Surrogate-model predictions

m-HfO2, Si on O's site next to Zr on Hf's site
functional: ML-predicted HSE06
remark: shallow levels aren't counted
(-1/-2) level measured from the valence band maximum: 3.42 eV